# Surrogate-model predictions for possibly hypothetical materials

When SrTl on an a-Al2O3 substrate, with 4.5 O/nm² at the interface is calculated with ML-DFT-r2SCAN (remark: a learned potential made the glass; this method failed a lab check), the Φ_m,eff is 3.7 eV.